All values below are estimates from a machine-learned model of what the named method would give, not calculations or measurements. Some random noise has been added.

We report the estimated r2SCAN segregation energy (minimum dopant energy over interface sites minus its energy within the semiconductor) for B at a site normally held by Si at the plane of contact between Ni3Si (Cu3Au type) and SiGe(001) (remark: an idealized interface) as -0.89 eV.
Q: What is the estimated r2SCAN segregation energy (minimum dopant energy over interface sites minus its energy within the semiconductor) for interstitial Fe at the junction of Ti3Pt5 (relaxed from COD 1522192) and Si(110) (remark: an idealized interface)? A: -1.6 eV.
According to estimated r2SCAN, the segregation energy per dopant atom for a single P atom replacing Si located at the Si(111)/Y3Ge5 boundary (remark: an idealized interface) equals -1.0 eV.
In the case of one Na atom in an interstitial position at an interface site in the Ta2Si/Si(001) stack (remark: an idealized interface), the segregation energy (dopant energy at the best interface site minus that inside the semiconductor) from estimated r2SCAN is -1.0 eV.
Using estimated r2SCAN, we find that the interfacial segregation energy for the HfRu (relaxed from COD 1538250)/Si(001) interface with Bi on a host lattice site (remark: an idealized interface) is -0.87 eV.
For Zn on the Si sublattice at an interface site in the NiSi2/SiGe(001) stack (remark: an idealized interface), the segregation energy (negative when the best interface site is more stable than a site inside the semiconductor) at the estimated r2SCAN level of theory is -0.96 eV.
Applied to interstitial F located at the Si(110)/Sc3RuC4 (relaxed from COD 4302610) boundary (remark: an idealized interface), estimated r2SCAN gives the minimum segregation energy (interface minus semiconductor interior, at the most favourable site) as -2.94 eV.
Going by estimated r2SCAN, the segregation energy (best interface site versus semiconductor bulk, negative values favour pile-up) for substitutional Te in the interfacial region of ZrC (rock salt)/Si(110) (remark: an idealized interface) should be -1.73 eV.
The interfacial dopant segregation energy for the Pt_i defect located at the Si(001)/amorphous Al2Mg2O5 boundary (remark: an idealized interface; a learned potential made the glass), according to estimated r2SCAN, is about -1.4 eV.
System: substitutional Se on the Si site placed at the ScSi (CrB type)-on-SiGe(110) interface (remark: an idealized interface); functional: estimated r2SCAN; bulk-to-interface transfer energy (dopant energy at the best interface site minus that in the semiconductor): -3.29 eV.
Evaluating the bulk-to-interface transfer energy (dopant energy at the best interface site minus that in the semiconductor) for a substitutional S atom at the interface of amorphous Al0.7Ca0.3O1.35 on SiGe3(001) (remark: an idealized interface; a learned potential made the glass) with estimated r2SCAN gives -2.90 eV.
Note that the estimated r2SCAN segregation energy (energy change on moving the dopant from inside the semiconductor to its most stable interface site) for amorphous In0.9P0.1O1.6 on Si(001) with an interstitial vanadium atom at the interface (remark: an idealized interface; a learned potential made the glass) is -3.2 eV.
Our estimated r2SCAN estimate of the solute segregation energy (energy with the dopant at its preferred interface site less that with it in the semiconductor) for amorphous Hf2La2O7 on Si(001) with one Ag atom in an interstitial position at the interface (remark: an idealized interface; a learned potential made the glass) is -1.5 eV.
